Calculated results with some random noise added

[approximate DFT-HSE06] Si, sulfur–tin defect pair (S_Si–Sn_Si): binding energy (positive if they attract) (S_Si(+1) + Sn_Si(0) → S_Si–Sn_Si(+1)) = 0.61 eV
[approximate DFT-HSE06] AlN, germanium–lithium defect pair (Ge_Al–Li_Al): binding energy (positive if they attract) (between neutral defects) = 5.29 eV